Approximate values: calculated results with some random noise added.

Based on approximate r²SCAN, the Em (3D, upper bound) for O migration by the interstitial mechanism in YF3 (Pnma, orthorhombic, charge -2) is estimated at 1.70 eV.
In the approximate r²SCAN description of Pd migration by the interstitial mechanism in SiC (P63mc, 4H, charge 0), the Em (3D, upper bound) is 1.9 eV.
Our approximate r²SCAN estimate of the Em (3D, upper bound) for interstitial N (N_i) diffusion in bulk 2H-tungsten disulfide (charge state -1) is 3.3 eV.
For Mn migration by the interstitial mechanism in GeO2 (P42/mnm, rutile, charge +1, unpaired electrons: 4) (remark: At the lowest form or the saddle a carrier is only weakly bound, and spreads over much of the supercell), the Em (3D, upper bound) at the approximate r²SCAN level of theory is 1.46 eV.
The entry for interstitial Al (Al_i) diffusion in hexagonal lanthanum oxide (charge state +3) (remark: The lowest form distorts the whole of the smaller supercell, so paths through it had only the larger one's lighter search; The lowest form's or the saddle's largest moves, in the smaller cell and then in HSE06, add up to over 0.8 Å, so HSE06's value is less sure) records the approximate r²SCAN Em (3D, upper bound) as 2.89 eV.
